compound, space group, functional, remark, result
"In0.5Ga0.5As0.9375P0.0625/In0.3125Al0.6875As0.9375P0.0625 heterojunction, pseudomorphic on InP(001)", -, ML-HSE06+SOC, this method failed a lab check, hole barrier from the first layer into the second 0.3 eV
Ba6Ga2TeO12, "C2/m, #12", ML-r²SCAN+rVV10, -, electron effective mass 0.5 m_e